# Output of a DFT surrogate for possibly hypothetical materials

Ba6AsP2Sb [No. 14] by ML-r2SCAN+rVV10 => minimum phonon thermal conductivity 0.28 W m-1 K-1
InRuBi [No. 139] by ML-r2SCAN (remark: probably metallic, and in good metals electrons carry most of the heat) => minimum phonon thermal conductivity 0.53 W m-1 K-1